Estimated by a model fitted to DFT

estimated r2SCAN+rVV10 run on WC(10-11) [P-6m2]/LaCd(110) [Pm-3m] junction finished: W_sep = 2.7 J/m^2
estimated r2SCAN+rVV10 run on Fm-3m Cu(100) on Pm-3m FeNi3(111) finished: W_sep = 3.7 J/m^2
estimated r2SCAN+rVV10 run on MnF2(100) [P42/mnm]/HoN(100) [Fm-3m] junction finished: W_sep = 0.8 J/m^2
estimated r2SCAN+rVV10 run on CuPd(110)/pseudobrookite-type Ta3N5(011) stack (remark: this method failed its lab check) finished: W_sep = 1.8 J/m^2